Surrogate-model predictions

ML-predicted HSE06 run on monoclinic HfO2, B_Hf-La_Hf pair finished: binding energy (positive if they attract) (B_Hf(-2) + La_Hf(-1) → B_Hf–La_Hf(-3)) = 0.25 eV